These calculated values have been blurred a little, so none is exact

baddeleyite-type HfO₂, (Sn_{Hf} + Nᵢ) complex | approximate HSE06 (remark: N_i can rearrange into a lower defect) | binding energy (positive if they attract) (between neutral defects): 0.47 eV
alpha-Al₂O₃ (R3̄c), (Zn_{Al} + Zn_{Al}) complex | approximate HSE06 | binding energy (positive if they attract) (between neutral defects): -0.28 eV
ordered zinc-blende GeSi, diffusion of interstitial Mn, +1 charge state, unpaired electrons: 4 | approximate r2SCAN | migration barrier (in all three dimensions): 0.42 eV
GaN (P63mc), Zn migration by the interstitial mechanism, wurtzite, charge +2 | approximate HSE06 | migration barrier (within the (0 0 1) plane): 1.26 eV
zinc-blende AsB, diffusion of interstitial C, -2 charge state | approximate r2SCAN | migration barrier (at least along [0 0 1]): 1.32 eV
m-O₂Zr, (Si_{Zr} + Si_{Zr}) complex | approximate HSE06 (remark: some electrons of Si_Zr–Si_Zr(-2) may be the host's own) | transition level above valence band (0/-2): 4.97 eV
4H-CSi, (Si_{C} + Fᵢ) complex | approximate HSE06 | binding energy (positive if they attract) (between neutral defects): 1.82 eV
HfZrO₄ (hafnium zirconium oxide) (Pc), (La_{Hf} + N_{O}) complex, an ordered alloy | approximate HSE06 | binding energy (positive if they attract) (La_Hf(-1) + N_O(+1) → La_Hf–N_O(0)): 0.91 eV